Rough figures, taken from calculations and perturbed at random.

Approximate r²SCAN predicts the segregation energy (from the interior of Ge) for B_Ge or B_Si at the Ge/Si(111) interface (1.95×10¹⁴/cm²) to be 0.1 eV.
Q: What is the approximate r²SCAN free energy of segregation to grain boundaries for Rh in Ta at 400 K? A: -0.54 eV.
The entry for a-HfSiO4 covered by crystalline Ni3Ti, with 2 O/nm² at the interface (remark: a learned potential made the glass) records the approximate r²SCAN unrelaxed work of separation as about 1.80 J/m².
Approximate r²SCAN+rVV10 with HSE06 band edges predicts the electron barrier for tetragonal NbRu(101) on a cubic KMgF3(100) substrate (remark: this method failed a lab check: a barrier's change between two metals on one substrate) to be about 3.6 eV.
As for the S_O-Ca_Hf associate in m-hafnium(IV) oxide (remark: the host may rearrange around Ca_Hf–S_O(+6); Ca_Hf–S_O(+6) may not be converged), the metastable transition level above valence band (+6/+5) with approximate r²SCAN comes out at about -0.5 eV.
If approximate r²SCAN is used for interstitial vanadium diffusion in polar orthorhombic hafnium(IV) oxide (Pca21, q=+5), the resulting migration barrier (along [0 0 1]) is 1.92 eV.
Approximate HSE06 + SOC | Ge/Zn0.125Mg0.875S on Ge(110) | hole barrier from the first layer into the second | about 3.13 eV
If approximate r²SCAN is used for the Hf_Al-Ga_Al associate in theta-aluminum(III) oxide (C2/m), the resulting metastable transition level above valence band (0/-1) is 4.39 eV.
For a system consisting of the V_O-P_Si associate in zircon-type ZrSiO4, the approximate HSE06 transition level above valence band (+3/+1) is 2.5 eV.
Modelling interstitial palladium (Pd_i) diffusion in polar orthorhombic hafnium(IV) oxide (Pca21, q=0) with approximate r²SCAN, one finds that the migration barrier (along [0 0 1]) is about 0.53 eV.
Checked the approximate r²SCAN metastable transition level above valence band (-2/-3) for the V_Ti-Nb_Ti associate in rutile (titanium(IV) oxide) (remark: sensitive to the host's soft mode) and got about -0.2 eV.
Modelling N on S's site next to Ta on W's site in 2H-WS2 (P63/mmc) with approximate r²SCAN, one finds that the binding energy (positive if they attract) (N_S(0) + Ta_W(-1) → N_S–Ta_W(-1)) is 0.2 eV.
Note on As migration by the vacancy mechanism in CdTe (F-43m, zinc-blende, on Te's site, paired with a vacancy of Te, charge +1): migration barrier (in all three dimensions) with approximate HSE06 is 1.40 eV.
In approximate HSE06 + SOC, the hole barrier from the first layer into the second associated with the HgMgSe (Hg content 6.25%)/MgSSe (Se content 75%) interface grown on InP(001) is 0.33 eV.
For I41md TaP(001) on I-43d Y2C3(110), the approximate r²SCAN+rVV10 work of separation is about 3.5 J/m².
